Machine-learning estimates, not calculations

With estimated r²SCAN+rVV10, we obtain for hexagonal NbN(10-11)/body-centered tetragonal In(001) a W_sep of 2.52 J m-2. Calculations on orthorhombic SiS2(110)/cubic ZnS(100) with estimated r²SCAN+rVV10 yield a W_sep of 0.2 J m-2. With estimated r²SCAN+rVV10, we obtain for Pnma IrGe(001) on Cmc21 Cs2Se3(110) (remark: this method failed a lab check: work of separation) a W_sep of 0.77 J m-2. With estimated r²SCAN+rVV10, we obtain for Pm-3m FeCo(110) on I4/mmm Bi2O2Se(103) (remark: this method failed a lab check: work of separation) a W_sep of 1.92 J m-2. Calculations on cubic LaSn3(100)/orthorhombic Ni2Ge(100) with estimated r²SCAN+rVV10 yield a W_sep of 2.16 J m-2. With estimated r²SCAN+rVV10, we obtain for the Rh(111)–wurtzite-structured BeO(11−20) interface (remark: this method failed a lab check: a work of adhesion's change between two substrates) a W_sep of 1.05 J m-2. With estimated r²SCAN+rVV10, we obtain for orthorhombic ScGe(111)/orthorhombic Ag2O3(110) (remark: this method failed a lab check: work of separation) a W_sep of 6.19 J m-2. Calculations on cubic LuMg(100)/rhombohedral B(10-11) with estimated r²SCAN+rVV10 (remark: this method failed a lab check: work of separation) yield a W_sep of 4.22 J m-2. Calculations on cubic Fe(111)/C15 NdMg2(111) with estimated r²SCAN+rVV10 yield a W_sep of 3.04 J m-2. With estimated r²SCAN+rVV10, we obtain for hexagonal NbB2(0001)/orthorhombic Ti3B4(001) a W_sep of 4.26 J m-2. Calculations on Pm-3m SrHg(100) on R-3m Sr3P2O8(0001) with estimated r²SCAN+rVV10 (remark: this method failed a lab check: work of separation) yield a W_sep of 0.4 J m-2. Calculations on C2/m TaSb2(10-1) on Fm-3m Ag(110) with estimated r²SCAN+rVV10 yield a W_sep of 1.34 J m-2. With estimated r²SCAN+rVV10, we obtain for α-Ti2Se(010)/tetragonal TaAs(101) a W_sep of 3.53 J m-2. Calculations on hexagonal BaAg5(0001)/hexagonal BaAgSb(0001) with estimated r²SCAN+rVV10 (remark: this method failed a lab check: work of separation) yield a W_sep of 0.84 J m-2. Calculations on orthorhombic Ru5Si3(100)/tetragonal YSi2(103) with estimated r²SCAN+rVV10 yield a W_sep of 4.09 J m-2. With estimated r²SCAN+rVV10, we obtain for Pm-3m TmAu(110) on R-3m SrSn2As2(0001) a W_sep of 1.29 J m-2.